Predictions of a model fitted to DFT for possibly hypothetical materials (not simulated directly).

When C₂₀H₃₀Cl₂Th (Fmm2) is calculated with ML-HSE06 hybrid DFT, the predicted band gap in the presence of spin-orbit coupling is 4.23 eV.
We ran ML-HSE06 hybrid DFT on HfAuS4NCl8 (P21/m) and found that its predicted band gap in the presence of spin-orbit coupling is 2.72 eV.